{"compound": "Zn in Al at 450 K", "method": "ML-DFT-r2SCAN", "grain boundary segregation free energy [eV]": -0.2}
{"compound": "indium in rhodium at 700 K", "method": "ML-DFT-r2SCAN", "grain boundary segregation free energy [eV]": -0.5}
{"compound": "manganese in rhodium at 750 K", "method": "ML-DFT-r2SCAN", "grain boundary segregation free energy [eV]": -0.1}
{"compound": "lanthanum in aluminum at 700 K", "method": "ML-DFT-r2SCAN", "grain boundary segregation free energy [eV]": -1.8}
{"compound": "antimony in copper at 650 K", "method": "ML-DFT-r2SCAN", "grain boundary segregation free energy [eV]": -0.7}
{"compound": "I in Ag at 800 K", "method": "ML-DFT-r2SCAN", "grain boundary segregation free energy [eV]": -0.6}
{"compound": "zirconium in aluminum at 900 K", "method": "ML-DFT-r2SCAN", "grain boundary segregation free energy [eV]": -0.4}
{"compound": "calcium in aluminum at 800 K", "method": "ML-DFT-r2SCAN", "grain boundary segregation free energy [eV]": -1.1}
{"compound": "lithium in ruthenium at 450 K", "method": "ML-DFT-r2SCAN", "grain boundary segregation free energy [eV]": -0.5}
{"compound": "Se in Al at 650 K", "method": "ML-DFT-r2SCAN", "grain boundary segregation free energy [eV]": -0.9}
{"compound": "strontium in rhodium at 900 K", "method": "ML-DFT-r2SCAN", "grain boundary segregation free energy [eV]": -1.8}
{"compound": "technetium in copper at 700 K", "method": "ML-DFT-r2SCAN", "grain boundary segregation free energy [eV]": -0.3}